Neither calculated nor measured, every value below is a machine-learned model's estimate of what the named method would find. Some random noise has been added.

ML-HSE06 binding energy (positive if they attract) (between neutral defects) for the Cu-Zn pair (Cu_i–Zn_i) in zinc-blende gallium phosphide: 0.55 eV.
Evaluating the pairing energy (isolated neutral defects minus neutral pair, positive if bound) for ML WSe2 containing sodium occupying one W site and substitutional sulfur on the Se site as nearest neighbours with ML-HSE06 gives 0.1 eV.
Density functional theory with ML-HSE06 puts the binding energy (positive if they attract) (between neutral defects) for the complex formed by Al-site Mo and a Nb interstitial in θ-Al2O3 at 3.2 eV.
For the complex formed by the vanadium interstitial and silicon incorporated on the calcium sublattice in fluorite calcium fluoride, ML-HSE06 gives the Eb for neutral defects (energy cost of separating the pair) as 1.2 eV.
According to ML-HSE06, the association energy (energy released on pairing) for neutral defects for the Au-Zn pair (Au_i–Zn_i) in tetragonal strontium titanate equals 2.18 eV.
Our ML-HSE06 estimate of the binding energy (drop in energy from two distant neutral defects to one neutral pair) for one carbon atom in place of a host Mo atom next to bromine at a site normally held by Se in ML MoSe2 is 1.97 eV.
Property: binding energy (positive if bound) for neutral pair from neutral constituents; system: the (C_i–Cl_Te) defect complex in CdTe; ML-HSE06 value: 2.18 eV.
We consider a platinum–vacancy defect pair (Pt_i–Vac_O) in bixbyite indium oxide, for which the ML-HSE06 complex binding energy (energy released on pairing) for neutral defects is 2.7 eV.
Property: binding energy E_b for neutral pair from neutral constituents (positive if bound); system: a nearest-neighbor Zn_Ga–Cl_N pair in wurtzite GaN; ML-HSE06 value: 4.1 eV.
ML-HSE06 association energy (positive if bound) for neutral defects for Zr_i–Sc_i in wurtzite GaN: 0.5 eV.
